These calculated values have been blurred a little, so none is exact

| Compound | Space group | Case | Theory | Remark | Result |
|---|---|---|---|---|---|
| HfZrO4 | Pc | V_O defect directly beside Si at a site normally held by Hf, an ordered alloy | approximate HSE06 | - | (0/-1) level measured from the valence band maximum 4.66 eV |
| 4H-silicon carbide | - | B on the C site adjacent to vanadium on the Si site | approximate HSE06 | at or just beyond a band edge in HSE06 | (0/+1) charge transition level above the VBM 0.76 eV |
| monoclinic ZrO2 | - | calcium replacing a zirconium atom paired with gallium at a zirconium site | approximate HSE06 | the host may rearrange around Ca_Zr–Ga_Zr(0); the host may rearrange around Ca_Zr–Ga_Zr(-1) | ε(0/-1) − E_V 0.56 eV |
| HfO2 | Pca21 | La on Hf's site | approximate HSE06 | - | thermodynamic charge transition level (0/-1) from the valence band 0.84 eV |
| beta-Si3N4 | - | nearest-neighbour configuration of the V_N defect and Hf at a site normally held by Si | approximate HSE06 | - | +1/0 ionization level above the VBM 1.99 eV |
| bixbyite In2O3 | Ia-3 | extra F atom between lattice sites in the first coordination shell of the N-on-O substitution | approximate HSE06 | N_O–F_i can rearrange into a lower defect | transition level above valence band (-1/-2) 2.22 eV |
| beta-Ga2O3 | C2/m | N substituting for O and the V_Ga defect side by side | approximate HSE06 | N_O–v_Ga(+1) can rearrange into a lower defect; N_O–v_Ga can rearrange into a lower defect | +3/+1 level relative to the VBM 2.27 eV |
| diamond | - | first-neighbour pair formed by B substituting for C and the Mg-on-C substitution | approximate HSE06 | - | -1/-2 ionization level above the VBM 4.25 eV |
| alpha-quartz SiO2 | P3221 | interstitial O next to interstitial O | approximate HSE06 | - | energy of the +1/0 transition above the valence band top 0.33 eV |
| α-Al2O3 | - | Zn_Al-V_Al complex | approximate HSE06 | Zn_Al–v_Al(+1) can rearrange into a lower defect; Zn_Al–v_Al(0) can rearrange into a lower defect; Zn_Al–v_Al can rearrange into a lower defect | transition level above valence band (+1/0) 1.03 eV |
| zinc-blende GaAs | - | first-neighbour pair formed by H at an interstitial site and the Ga monovacancy | approximate HSE06 | v_Ga–H_i can rearrange into a lower defect | energy of the 0/-1 transition above the valence band top -0.27 eV |
| CuAu-I ordered InGaAs2 | P-4m2 | Sn on In's site next to interstitial H, an ordered alloy | approximate HSE06 | - | ε(+2/0) − E_V 0.47 eV |
| wurtzite ZnO | - | V_Zn defect as a nearest neighbour of the N-on-O substitution | approximate HSE06 | N_O–v_Zn can rearrange into a lower defect | +1/-2 ionization level above the VBM 1.71 eV |
| bulk hexagonal BN | - | complex of B on the N sublattice and one Mg atom in place of a host B atom at nearest-neighbour separation | approximate HSE06 | B_N–Mg_B(+3) may not be converged | +3/+2 level relative to the VBM 1.27 eV |
| zinc-blende AlAs | - | Al vacancy | approximate HSE06 | v_Al can rearrange into a lower defect | -2/-3 thermodynamic level (from VBM) 1.24 eV |
| rutile GeO2 | P42/mnm | nearest-neighbor pair of a H atom at an interstitial site and a vacant O site | approximate HSE06 | the atom fills the vacancy; at or just beyond a band edge in HSE06 | energy of the +1/-1 transition above the valence band top 3.45 eV |
| germanium | - | complex of In occupying one Ge site and In on the Ge sublattice at nearest-neighbour separation | approximate HSE06 | - | transition level above valence band (0/-1) -0.06 eV |
| cubic ZnSe | - | Li on Zn's site next to Li on Zn's site | approximate HSE06 | - | transition level above valence band (0/-2) 0.69 eV |
| diamond cubic Si | Fd-3m | Si interstitial immediately neighbouring the P_Si substitutional defect | approximate HSE06 | P_Si–Si_i(+1) has rearranged away from the named sites; P_Si–Si_i(0) has rearranged away from the named sites | +1/0 thermodynamic level (from VBM) 0.9 eV |